crystal & space group & system & method & remark & result \\
\hline
monoclinic Al$_4$Cu$_3$AgF$_{24}$ & C2 & - & ML-r2SCAN+rVV10 & - & effective mass of a hole (m*$_h$) 11.5 m_e \\
monoclinic CsSi$_3$BAs$_4$ & C2/m & - & ML-DFT-HSE06 & - & estimated E$_g$ 1.91 eV \\
Pt3Zn on ZnO(10-10) & - & - & ML-DFT-r2SCAN & - & interfacial energy 1.33 J/m² \\
orthorhombic InRhP(210) surface & Pnma & - & ML-DFT-r2SCAN & - & work function Φ 4.53 eV \\
RbY(SO4)2 & P1 & - & ML-DFT-r2SCAN & - & high-frequency dielectric constant ε$_∞$ 2.51 \\
cubic ScCd$_3$(221) surface & Pm-3m & - & ML-DFT-r2SCAN & - & work function Φ 3.83 eV \\
BaMg(SO4)2 & R-3 & - & ML-DFT-r2SCAN & - & ε$_s$ 7.6 \\
NaSr6As6 & C2/m & (001) surface & ML-DFT-r2SCAN & - & E$_{surf}$ 0.55 J/m² \\
LaAlO$_3$/La$_{0.5}$Bi$_{0.5}$Al$_{0.25}$Sc$_{0.75}$O$_3$ heterojunction on LaAlO$_3$(001) & - & - & an ML model of a dielectric-dependent hybrid + SOC & this method failed a lab check & barrier height for holes going from LaAlO$_3$ to La$_{0.5}$Bi$_{0.5}$Al$_{0.25}$Sc$_{0.75}$O$_3$ -1.08 eV \\
rhombohedral ZnSi$_{14}$Pd$_3$Pt$_{49}$ & R32 & - & ML-DFT-r2SCAN & - & estimated E$_g$ 0.00 eV \\
LaCu2 on GaN(0001) & - & - & ML-r2SCAN with HSE06 band edges & this method failed a lab check & Φ$_{Bn}$ 0.73 eV \\
glassy Si–Ti–Al–O (21.7 at.% Si, 9.1 at.% Ti, 3 at.% Al and 66.2 at.% O) & - & - & ML-DFT-r2SCAN & a learned potential made the glass & ε$_s$ 6.20 \\